Machine-learning estimates, not calculations

ML-r2SCAN gives Zr_Si + V_Si complex, q = +1 in 4H-SiC a diffusion barrier of 5.02 eV.

estimated DFT-HSE06 predicts that the complex formed by a substitutional Ta impurity at the Ga site and interstitial vanadium in GaN has a binding energy (positive if they attract) (Ta_Ga(+1) + vanadium_i(+1) → Ta_Ga–vanadium_i(+2)) of 0.38 eV.

ML-predicted HSE06 predicts that P on the O sublattice and Al on the Zr sublattice on neighbouring sites in m-ZrO2 (remark: shallow levels aren't counted) has a +6/+4 level relative to the VBM of 1.38 eV.

ML-HSE06 gives a nearest-neighbor pair of a Zn vacancy and substitutional Sc on the Zn sublattice in wurtzite ZnO a reaction energy gain for Sc_Zn(+1) + v_Zn(-2) → Sc_Zn–v_Zn(-1) of 1.15 eV.

ML-HSE06 gives Ti on Sn's site next to interstitial N in romarchite (SnO) a charge-conserving binding energy for Ti_Sn(0) + N_i(+1) → Ti_Sn–N_i(+1) of 0.38 eV.

estimated HSE06 gives interstitial H next to interstitial K in polar orthorhombic HfO2 a complex binding energy with E_F at the conduction band's bottom of -0.33 eV.

ML-estimated HSE06 predicts that one K atom in place of a host Si atom adjacent to the Cu interstitial in α-quartz SiO2 has a stabilization energy of the pair in K_Si(+1) + Cu_i(+2) → K_Si–Cu_i(+3) of 0.28 eV.

ML-estimated HSE06 gives a nearest-neighbor pair of a Ni_i interstitial and Fe at an Al site in alpha-Al2O3 [R-3c] (remark: shallow levels aren't counted) a location of ε(-2/-3) above the valence band edge of 7.97 eV.

surrogate HSE06 predicts that C on La's site next to Hf on La's site in hexagonal La2O3 [P-3m1] (remark: shallow levels aren't counted) has a thermodynamic -2/-3 level above the valence band of 4.24 eV.

ML-estimated HSE06 gives the Cl_P-O_P pair in zinc-blende GaP a complex binding energy with E_F at the valence band's top of -0.39 eV.

surrogate HSE06 gives substitutional F on the Te site as a nearest neighbour of interstitial F in zinc-blende CdTe an energy released by the reaction F_Te(+1) + F_i(-1) → F_Te–F_i(0) of 0.99 eV.

ML-estimated r2SCAN predicts that B-site Sr with an adjacent B vacancy [-4] in BAs (zinc-blende) has a diffusion barrier of 3.92 eV.

ML-r2SCAN gives C on the As site paired with a As vacancy in the -2 charge state in GaAs (zinc-blende) a migration energy of 2.55 eV.

ML-HSE06 predicts that a complex of P replacing a Hf atom and an O vacancy in HfZrO4 [Pc] (an ordered alloy) has a binding energy (positive if they attract) (P_Hf(-3) + v_O(0) → P_Hf–v_O(-3)) of 1.33 eV.

ML-predicted HSE06 gives a complex of Ga at a F site and a Ga_F substitution in fluorite CaF2 (remark: shallow levels aren't counted) a +6/+4 ionization level above the VBM of 2.59 eV.

ML-predicted HSE06 predicts that the +1 state of As_O bound to a nearest-neighbour O vacancy in β-Ga2O3 has a rate-limiting migration barrier of 2.59 eV.